Throughout this document, values are a machine-learned model's estimates of what the named functional would produce, not calculations or measurements. Some random noise has been added.

The table lists the ML-estimated HSE06 pairing energy (isolated defects minus complex) for neutral pair from neutral constituents for As on O's site next to interstitial F in tetragonal SrTiO3 (I4/mcm) as 1.1 eV.
For a system consisting of strontium occupying one W site with oxygen on the Se sublattice as its nearest neighbour in WSe2 monolayer, the ML-estimated HSE06 complex binding energy (sum of the two neutral formation energies minus that of the neutral pair) is 1.0 eV.
What does ML-estimated HSE06 give for the binding energy (positive if they attract) (between neutral defects) of the (Co_Si + W_Si) complex in 4H-SiC? about 1.43 eV.
In the ML-estimated HSE06 description of the complex formed by interstitial ruthenium and bromine incorporated on the arsenic sublattice in zinc blende boron arsenide, the complex binding energy (neutral defects, energy released on pairing) is about 1.36 eV.
Note on a complex of a single bismuth atom replacing Se and substitutional arsenic on the W site at nearest-neighbour separation in WSe2 monolayer: defect-pair binding energy (all species neutral, positive for attraction) with ML-estimated HSE06 is 1.2 eV.
Using ML-estimated HSE06, we find that the pair binding energy for neutral pair from neutral constituents (> 0 is attractive) for iron in an interstitial position neighboring phosphorus replacing nitrogen in wurtzite gallium nitride is 1.2 eV.
The short answer is that the ML-estimated HSE06 complex binding energy (neutral pair from neutral constituents, positive means attraction) for the (As_O–H_i) defect complex in C-type Sc2O3 is 2.6 eV.
Method: ML-estimated HSE06; property: association energy for neutral pair from neutral constituents (energy released on pairing); structure: a Bi–Mg defect pair (Bi$_\text{Se}$–Mg$_\text{Zn}$) in cubic SeZn; value: 0.0 eV.
The table lists the ML-estimated HSE06 pair binding energy (positive means attraction) for neutral defects for the As_O–In_Si center in ZrSiO4 (zirconium(IV) silicate) (I41/amd, #141) as about 2.0 eV.
For substitutional F adjacent to substitutional P in diamond (C), the pair binding energy (energy cost of separating the pair) for neutral pair from neutral constituents at the ML-estimated HSE06 level of theory is about 2.5 eV.
